Machine-learning estimates, not calculations

[ML-hybrid DFT (HSE06)] HfO2 in Pca21, S on O's site next to Sr on Hf's site (remark: shallow levels aren't counted): transition level above valence band (-2/-3) = 5.97 eV